# Values estimated by a neural network (not simulated directly)

ML-r2SCAN gives LaPt in contact with a-SiO₂ (remark: a learned potential made the glass) a W_sep (unrelaxed) of 1.87 J m-2. ML-HSE06 with spin–orbit coupling predicts that the Si₁₋ₓGeₓ (x = 0.6875)/Al₀.₆₂₅Ga₀.₃₇₅As₀.₉₃₇₅P₀.₀₆₂₅ heterojunction, (110) orientation, at the in-plane lattice constant of GaAs (remark: this method failed a lab check) has a VBM of Si₀.₃₁₂₅Ge₀.₆₈₇₅ relative to Al₀.₆₂₅Ga₀.₃₇₅As₀.₉₃₇₅P₀.₀₆₂₅ of 0.79 eV. ML-r2SCAN+rVV10 gives tetragonal Cu₂HgGeS₄(001) covered by GaSe(0001) [P6̄m2] (remark: this method failed a lab check) a work of separation W_sep of 0.34 J m-2. ML-HSE06 with spin–orbit coupling gives the In₀.₄₃₇₅Al₀.₁₈₇₅Ga₀.₃₇₅As₀.₅Sb₀.₅/InAs₁₋ₓPₓ (x = 0.4375) heterojunction, (001) orientation, at the in-plane lattice constant of GaAs (remark: this method failed a lab check) a CBM of InAs₀.₅₆₂₅P₀.₄₃₇₅ relative to In₀.₄₃₇₅Al₀.₁₈₇₅Ga₀.₃₇₅As₀.₅Sb₀.₅ of -0.40 eV. ML-r2SCAN predicts that orthorhombic Ag1 Ba4 Ru5 [Amm2, no. 38] has a formation energy of 0.10 eV/atom. ML-r2SCAN predicts that monoclinic C2 Ga3 Si3 Zn6 [P2₁/c, no. 14] has a plasma frequency of 3.64 eV. ML-r2SCAN predicts that cubic B1 Ge1 Y3 [Pm3̄m, no. 221] has a shear elastic modulus of 56 GPa. ML-HSE06 gives a cubic Al8 Ba3 Mn2 O15 Se2(110) slab [P23, no. 195] (from the bulk band edges) an ionization energy of 5.35 eV. ML-r2SCAN gives Ba₃Co in contact with a-HfO₂ (remark: a learned potential made the glass; this method failed a lab check) a WF_eff of 3.25 eV. an ML model of the study of a defect (r2SCAN+rVV10, against HSE06's band edges, with one trapped carrier's self-interaction removed) predicts that Cu substituting for Be (Cu(Be)) in orthorhombic Be2 Hg1 S2 Te1 [Cmc2₁, no. 36] (remark: further charges may be stable) has a defect formation energy E_f (E_F at midgap, most favorable chemical potentials) of 0.07 eV. ML-r2SCAN gives crystalline Mo₃YN₄ in contact with a-HfO₂ (remark: a learned potential made the glass; this method failed a lab check) a WF_eff of 3.67 eV. ML-r2SCAN with HSE06 band edges gives a missing Zn atom (v(Zn)) in monoclinic Ag1 Ga4 Hg2 Li3 S16 Zn6 [C2/c, no. 15] (at the allowed chemical potentials that minimize its formation energy) (remark: further charges may be stable) a defect formation energy at mid-gap of 0.90 eV. ML-r2SCAN gives the NiSi/c-BN(110) metal-semiconductor junction an interfacial energy γ of 3.88 J m-2. ML-r2SCAN predicts that Tl3WO3Br3 [R3] has an effective mass of electrons of 1.87 m_0. ML-r2SCAN gives Mg2Hf2HgB7 [P-3m1] an estimated bandgap of 0.00 eV. ML-r2SCAN gives TbRhGe2 [Immm] a plasma frequency of 3.24 eV. ML-r2SCAN+rVV10 predicts that CsHg5Br11 [P31m] has a formation energy of -0.70 eV/atom. ML-r2SCAN predicts that AgZnRhF6 [Pnnn] (remark: without LO-TO splitting) has a highest optical phonon frequency at Γ of 556 cm-1. ML-r2SCAN predicts that orthorhombic Ge2 Ni3 [Cmcm, no. 63] has a shear elastic modulus of 73 GPa. ML-r2SCAN gives the (211) surface of Fe2Zn [I4/mcm] a work function of 4.35 eV. ML-r2SCAN predicts that orthorhombic Hf4 Se1 Si5 [Cmcm, no. 63] has a ρ(300 K) of 22.7 uOhm cm. an ML model of the study of adsorption in HSE06+D4 (starting from r2SCAN+rVV10's structures) gives an orthorhombic B4 Fe2 Mn1(001) slab [Immm, no. 71] an E_ads of CO (HSE06+D4) of -1.69 eV. ML-r2SCAN+rVV10 with HSE06 band edges predicts that cubic AlAs(100) contacted by monoclinic HfTe₃(001) (remark: this method failed a lab check) has a Φ_Bn of 1.60 eV. ML-r2SCAN+rVV10 predicts that a monoclinic Al18 In17 P36 V1(101̄) slab [Pm, no. 6] (from the bulk band edges) has an ionization energy of 5.22 eV. ML-RPBE gives an orthorhombic Mn1 N4 Sr1 Zr2(130) slab [Cmcm, no. 63] a nitrogen adsorption energy calculated with the RPBE functional of 0.27 eV. ML-r2SCAN predicts that monoclinic P1 Po1 Sc4 Se2 [P2/m, no. 10] has a shear elastic modulus of 49 GPa. ML-r2SCAN with hybrid band edges gives amorphous Ga2O3 on InGaAs2 (remark: a learned potential made the glass; this method failed a lab check) a CBM of Ga₂O₃ relative to InGaAs₂ of 0.67 eV. ML-r2SCAN+rVV10 with HSE06 band edges gives CuZn(110) on LiGaO₂(010) a Φ_Bn of 1.66 eV. ML-HSE06 with spin–orbit coupling gives Zn0.5Mg0.5S0.0625Se0.9375/Si0.46875Ge0.53125 on Ge(110) (remark: this method failed a lab check) a CBM of Si₀.₄₆₈₇₅Ge₀.₅₃₁₂₅ relative to Zn₀.₅Mg₀.₅S₀.₀₆₂₅Se₀.₉₃₇₅ of -0.27 eV. ML-r2SCAN gives the (100) surface of GaAsSe2S2 [P21/c] an ionization energy of 6.14 eV. ML-r2SCAN+rVV10 with HSE06 band edges predicts that the trigonal CaZn₂As₂(101̄1)/tetragonal BaMoO₄(101) interface, lattice match 2 has a VBM of CaZn₂As₂ relative to BaMoO₄ of 4.65 eV. ML-r2SCAN+rVV10 with HSE06 band edges predicts that monolayer PdSe2 on IrO2(110) (remark: this method failed a lab check) has a Φ_Bn of 1.27 eV.